Estimates, from a fitted model

ML-estimated fundamental band gap [eV]
Pb0.94Cs0.06Fe1.79S3 = 0.53
HfS2Sr2Te2 = 1.11
Tl1.6K0.4PtCl4 = 1.89
KAs3PbS6 = 1.96
EuP2H9O11 = 3.95
ClNaO6P4 (P6/mmm) = 5.44
Zn5Ti4Br2O12 = 3.17
Cs8Ag3Rh3I18Cl2 = 1.30
Ba2Zn0.9Ni0.1WO6 = 3.49
CsMnAsSe3 = 1.61
Cs1.8K0.2O (Fm-3m) = 1.93
LiSb3(ScO3)4 = 3.88
CaZrS2.9O0.1 = 2.15
Sn1.01In0.01Ga0.0025Al0.0075Te = 0.25
Cs2NaGa0.99Al0.01Cl6 = 5.33
Sm2Bi3Se7I = 0.87
RbTlSiSe4 = 2.03
InAs0.36P0.64 = 1.01
K2InAgBr6 = 2.59
NdFeGe2O7 = 2.56
Sr4HfSe6 = 1.94
NdCSNBr = 3.38
CaPr2TiO6 = 3.65
LaY0.03Al0.97O3 = 5.77
Cd0.6Zn0.4S0.5O0.5 = 2.35
GdBS3 = 2.84
NaGd0.33Tb0.67S2 = 3.59
Sr2YBiO6 = 2.72
K3La0.99Ce0.01As2O8 = 5.41
FeSiTe3 = 0.65
Al1.962Cu0.038O3 = 4.97
AlCuSnS4 (I-4) = 1.74